Under ambient conditions, CsV3Br7 has an ML-estimated average atomic volume of 28.6 Å³/atom. Under ambient conditions, Cd0.99Y0.01O has an ML-estimated E_g of 3.01 eV. Under ambient conditions, Cs2TcBr6 has an ML-estimated optical refractive index of 2.0. Under ambient conditions, H8CuSeO8 has an ML-estimated average atomic volume of 9.26 Å³/atom. Under ambient conditions, CaTb2O4 has an ML-estimated Youngs modulus of 190 GPa. Under ambient conditions, SeAl has an ML-estimated formation enthalpy of -1.0 eV/atom. Under ambient conditions, Zn2S3O8 has an ML-estimated formation enthalpy of -1.4 eV/atom. Under ambient conditions, Sr3Ge(SbS4)2 has an ML-estimated E_g of 1.87 eV. Under ambient conditions, LaFe2 has an ML-estimated hardness of 3.97 gigapascals. Under ambient conditions, Er2O9SnV2 has an ML-estimated elastic constant C13 of 91 GPa. Under ambient conditions, Mg2Fe3Se4 has an ML-estimated heat conductivity of 2.2 W/m·K. Under ambient conditions, HfSrSb has an ML-estimated Youngs modulus of 90 GPa. Under ambient conditions, KGdRe4H8O20 has an ML-estimated E_g of 3.68 eV. Under ambient conditions, Ba2Ca has an ML-estimated formation enthalpy of -0.01 eV/atom. Under ambient conditions, Hf0.96Nb0.04C0.94 has an ML-estimated T_m of 3959 K. Under ambient conditions, Yb(ScTe2)2 has an ML-estimated E_g of 0.72 eV.